Estimates, from a fitted model

For each compound: ML-estimated formation enthalpy [eV per atom]; ML-estimated Debye temperature [K]
Ni$_{2}$S$_{5}$ is -0.37, 409
Zn2SO4 is -1.7, 329
TlFeS$_{2}$O$_{8}$ is -1.6, 335
MgIrO3 is -1.7, 452
GaRb$_{3}$H$_{6}$ is -0.27, 211
Zn$_{2}$S$_{4}$Ge is -0.79, 317
Pt$_{3}$Zn$_{4}$Y$_{3}$Mg$_{2}$F$_{33}$ is -2.8, 323
Mg(AlF4)2 is -3.9, 619